Calculated results with some random noise added

approximate HSE06 run on hafnon (hafnium(IV) silicate), P_Si–N_O complex finished: transition level above valence band (+1/0) = 1.89 eV
approximate HSE06 run on β-trisilicon tetranitride [P6_3/m], Va_N–Al_Si complex finished: transition level above valence band (+2/0) = 1.04 eV
approximate HSE06 run on corundum (aluminium oxide), Cu_i–La_Al complex (remark: La_Al–Cu_i(+2) is lower with its parts further apart) finished: transition level above valence band (+3/+2) = 0.97 eV
approximate HSE06 run on zircon (ZrSiO4), P_Si–N_O complex (remark: N_O–P_Si(+5) may not be converged; the host may rearrange around N_O–P_Si(+3); the host may rearrange around N_O–P_Si(+5)) finished: transition level above valence band (+5/+3) = 0.81 eV
approximate HSE06 run on diamond-cubic germanium, Li_i–Va_Ge complex (remark: the atom fills the vacancy) finished: transition level above valence band (-2/-3) = 0.17 eV
approximate HSE06 run on diamond (carbon), O_C–N_C complex finished: transition level above valence band (+1/0) = 2.38 eV
approximate HSE06 run on ferroelectric orthorhombic hafnium dioxide, O_i–O_i complex finished: transition level above valence band (+2/0) = 1.47 eV
approximate HSE06 run on bixbyite indium sesquioxide, Va_O–F_O complex finished: transition level above valence band (+3/+2) = 2.33 eV
approximate HSE06 run on α-quartz silicon(IV) oxide, Va_Si–As_Si complex (remark: As_Si–v_Si(-1) has rearranged away from the named sites; the host may rearrange around As_Si–v_Si(-1)) finished: transition level above valence band (0/-1) = 3.2 eV
approximate HSE06 run on rhombohedral lanthanum aluminum oxide, Va_La finished: transition level above valence band (0/-1) = 0.49 eV
approximate HSE06 run on wurtzite gallium mononitride, Mn_Ga–Al_Ga complex finished: transition level above valence band (+2/+1) = 0.52 eV
approximate HSE06 run on ZB gallium monoarsenide, Si_Ga–Si_Ga complex (remark: at or just beyond a band edge in HSE06) finished: transition level above valence band (+2/+1) = 1.44 eV
approximate HSE06 run on zinc-blende SiGe [F-43m], C on Si's site next to P on Ge's site, an ordered alloy (remark: C_Si–P_Ge(0) can rearrange into a lower defect; C_Si–P_Ge(-1) can rearrange into a lower defect) finished: transition level above valence band (0/-1) = 0.8 eV
approximate HSE06 run on diamond cubic elemental silicon [Fd-3m], H_i–Pd_Si complex finished: transition level above valence band (+1/0) = 0.55 eV
approximate HSE06 run on hexagonal boron nitride, Mg_B–C_B complex (remark: C_B–Mg_B(-2) has rearranged away from the named sites) finished: transition level above valence band (0/-2) = 4.69 eV
approximate HSE06 run on molybdenite (molybdenum(IV) sulfide) [P6_3/mmc], Va_S–N_S complex (remark: N_S–v_S(-2) has its parts in two layers; at or just beyond a band edge in HSE06) finished: transition level above valence band (-1/-2) = 1.38 eV
approximate HSE06 run on cubic yttrium(III) oxide, Al_Y finished: transition level above valence band (0/-1) = 4.94 eV
approximate HSE06 run on cubic scandium(III) oxide, H_i–Va_Sc complex (remark: the host may rearrange around v_Sc–H_i(+2); the host may rearrange around v_Sc–H_i(+1)) finished: transition level above valence band (+2/+1) = 0.07 eV
approximate HSE06 run on 2H-tungsten(IV) selenide [P6_3/mmc], Re_W–O_Se complex finished: transition level above valence band (+1/0) = 0.92 eV
approximate HSE06 run on zincblende gallium monophosphide [F-43m], S_P–N_P complex (remark: the host may rearrange around N_P–S_P(-1)) finished: transition level above valence band (+1/-1) = 1.36 eV
approximate HSE06 run on HfZrO4 [Pc], C on O's site next to Sc on Hf's site, an ordered alloy (remark: the host may rearrange around C_O–Sc_Hf(+5); C_O–Sc_Hf(+5) may not be converged; the host may rearrange around C_O–Sc_Hf(+3)) finished: transition level above valence band (+5/+3) = 2.76 eV
approximate HSE06 run on wurtzite aluminium nitride, N_i finished: transition level above valence band (+1/0) = 2.15 eV